# Predictions of a model fitted to DFT for known or invented materials (not calculations)

With ML-r2SCAN+rVV10, we obtain for Fm-3m Co2MnSi(110) on Fm-3m Au(111) (remark: this method failed a lab check) a W_sep of 3.0 J/m^2.